Approximate values from a learned model for materials that may not exist.

monoclinic BaBe(AsO4)F (space group #9); ML-DFT (PBEsol); bulk modulus K: 69 GPa